compound, space group, functional, reflectance below the gap
CaCuAu2Cl13F, C2, ML-r2SCAN and r2SCAN+rVV10, 0.111
tetragonal barium strontium titanium oxide (Ba2SrTi2O7), I4/mmm, ML-r2SCAN meta-GGA, 0.145
monoclinic AlNb(SbO4)2(SO4), Cc, ML-HSE06 hybrid DFT, 0.082
monoclinic HfMgZr2Bi4O13, Cc, ML-r2SCAN meta-GGA, 0.154